According to ML-r²SCAN, Hf4SiGe3Te4 (Cm) has an estimated energy band gap of 0.00 eV.
At the ML-r2SCAN+rVV10 with HSE06 band edges level, a Pnma CaTiO3 (010)/P-31m BaSb2O6 (10-12) heterostructure shows a valence band offset ΔEv (positive if lower in BaSb2O6) of 1.00 eV.